Machine-learning estimates, not calculations

## PtCoO2(0001) covered by MgAu(110)
ML-predicted r²SCAN+rVV10 results
interfacial work of separation: 4.16 J/m^2

## Pm-3m HoRh(110) on Pnma TiSi(210)
ML-predicted r²SCAN+rVV10 results
interfacial work of separation: 2.81 J/m^2

## Fm-3m TiC(100) on F-43m HfPdSn(100)
ML-predicted r²SCAN+rVV10 results
remark: this method failed a lab check: work of separation
interfacial work of separation: 2.43 J/m^2

## MgBr2(0001) covered by FeAl6(001)
ML-predicted r²SCAN+rVV10 results
remark: this method failed a lab check: work of separation
interfacial work of separation: 0.25 J/m^2